A fitted model's guesses:

| formula | space group | system | theory | result |
|---|---|---|---|---|
| Cd2SrSe2S | Cmc21, No. 36 | for T = 300 K | ML-r2SCAN+rVV10 | isotopically pure lattice thermal conductivity 1.23 W/(m K) |
| ScLa3Te6 | R3, No. 146 | - | ML-r2SCAN meta-GGA | mean lattice thermal conductivity with one isotope of each element at 300 K by the Boltzmann equation in r2SCAN 1.25 W/(m K) |
| ordered Cd0.25Zn0.75S | P-421m, No. 113 | for T = 300 K | ML-r2SCAN+rVV10 | isotopically pure lattice thermal conductivity 13.3 W/(m K) |
| Sr5Sn2As6 | Pbam | at 300 K | ML-r2SCAN+rVV10 | isotopically pure lattice thermal conductivity 1.94 W/(m K) |
| Ti6OF11 | C2, No. 5 | for T = 300 K | ML-r2SCAN+U | isotopically pure lattice thermal conductivity 4.6 W/(m K) |
| K2NaFeSb2 | Cmce | - | ML-r2SCAN+rVV10 | mean lattice thermal conductivity with one isotope of each element at 300 K by the Boltzmann equation in r2SCAN 1.37 W/(m K) |
| RbHPO3F | P21/c, No. 14 | for T = 300 K | ML-r2SCAN meta-GGA | isotopically pure lattice thermal conductivity 0.79 W/(m K) |
| ZnBi2Se4 | R-3m, No. 166 | for T = 300 K | ML-r2SCAN+rVV10 | isotopically pure lattice thermal conductivity 1.21 W/(m K) |
| Pd3K2S4 | Fddd, No. 70 | for T = 300 K | ML-r2SCAN meta-GGA | isotopically pure lattice thermal conductivity 1.52 W/(m K) |
| WTaLiN4 | Pmn21, No. 31 | for T = 300 K | ML-r2SCAN meta-GGA | isotopically pure lattice thermal conductivity 10.3 W/(m K) |
| In6CdZn3Te19 | Amm2, No. 38 | for T = 300 K | ML-r2SCAN+rVV10 | isotopically pure lattice thermal conductivity 0.89 W/(m K) |
| Mg2SrP2 | P-3m1, No. 164 | for T = 300 K | ML-r2SCAN meta-GGA | isotopically pure lattice thermal conductivity 8.3 W/(m K) |
| Lu3CoO6 | R3, No. 146 | for T = 300 K | ML-r2SCAN+U | isotopically pure lattice thermal conductivity 10.3 W/(m K) |
| Zn3LiGe2N5 | Fm-3m, No. 225 | temperature: 300 | ML-r2SCAN meta-GGA | mean lattice thermal conductivity with one isotope of each element at 300 K by the Boltzmann equation in r2SCAN 7.2 W/(m K) |
| MoCr2La2O12 | C2, No. 5 | - | ML-r2SCAN meta-GGA | mean lattice thermal conductivity with one isotope of each element at 300 K by the Boltzmann equation in r2SCAN 1.21 W/(m K) |
| CrSc2TeO8 | Cmmm | at 300 K | ML-r2SCAN+U | isotopically pure lattice thermal conductivity 19.4 W/(m K) |
| ZnBAsSe | R3m | - | ML-r2SCAN+rVV10 | mean lattice thermal conductivity with one isotope of each element at 300 K by the Boltzmann equation in r2SCAN 36 W/(m K) |
| Mg2SiSe4 | Pnma, No. 62 | - | ML-r2SCAN+rVV10 | mean lattice thermal conductivity with one isotope of each element at 300 K by the Boltzmann equation in r2SCAN 3.14 W/(m K) |
| ScNiON | Pmc21, No. 26 | for T = 300 K | ML-r2SCAN meta-GGA | isotopically pure lattice thermal conductivity 16.5 W/(m K) |
| HfMgSe3 | Cc, No. 9 | for T = 300 K | ML-r2SCAN meta-GGA | isotopically pure lattice thermal conductivity 2.43 W/(m K) |
| PtGeSe | Pca21, No. 29 | for T = 300 K | ML-r2SCAN meta-GGA | isotopically pure lattice thermal conductivity 16.2 W/(m K) |
| Rb2SeO2 | Cmc21, No. 36 | - | ML-r2SCAN+rVV10 | mean lattice thermal conductivity with one isotope of each element at 300 K by the Boltzmann equation in r2SCAN 0.94 W/(m K) |
| Ir2RbSe3 | P1, No. 1 | for T = 300 K | ML-r2SCAN+rVV10 | isotopically pure lattice thermal conductivity 1.29 W/(m K) |
| CdZrAs2O8 | R-3, No. 148 | - | ML-r2SCAN meta-GGA | mean lattice thermal conductivity with one isotope of each element at 300 K by the Boltzmann equation in r2SCAN 1.80 W/(m K) |